At the ML-r²SCAN level, Sr$_{4}$PdAu$_{3}$ (Pmm2, #25) shows a ρ of 7.54 g/cc.

According to ML-r²SCAN, Gd$_{4}$GeO$_{8}$ (Pnma, #62) has an effective hole mass along the crystallographic c axis of 4.2 mₑ.

At the ML-r²SCAN level, LaCo6Sn4 (P-6m2) shows a stiffness coefficient c$_{13}$ of 65 GPa.

At the ML-r²SCAN level, Sr$_{3}$Al$_{10}$Cu$_{4}$Ni$_{3}$Ge (R$\bar{3}$m, #166) shows a reflectance at 550 nm of 51.6 %.

According to ML-r²SCAN, CaGa$_{2}$SnAs$_{4}$ (I$\bar{4}$2m, #121) has an ε$_{ion}$ of 4.8.

At the ML-r²SCAN level, Ba$_{2}$Ir$_{4}$GaSi$_{4}$ (Cmcm, #63) shows a formation energy with SOC of -0.79 eV per atom.

At the ML-r²SCAN level, Pd$_{5}$SnP (P4/mmm, #123) shows a longitudinal wave velocity of 4.73 km s⁻¹.

According to ML-r2SCAN+rVV10, Sr$_{2}$InSnP (P2$_{1}$/m, #11) has an electronic density of states at the Fermi level N(E$_{F}$) of 0.0271 per eV per atom.

According to ML-r2SCAN + SOC, SO$_{3}$ (C2/c, #15) has a conduction-band spin splitting of 0.0 meV.

According to ML-r2SCAN+rVV10, Bi$_{4}$GeTe$_{7}$ (P6$_{3}$mc, #186) has an estimated derivative of the band gap with respect to ln V of 3.50 eV.

According to ML-r²SCAN, WGaIr (P6$_{3}$/mmc, #194) has a ρ of 16.7 g/cc.

At the ML-r²SCAN level, Hf$_{3}$VZn$_{3}$Fe$_{2}$PtW$_{2}$ (R3m, #160) shows a product of electrical resistivity ρ and carrier mean free path λ of 27.8 ×10⁻¹⁶ Ω m².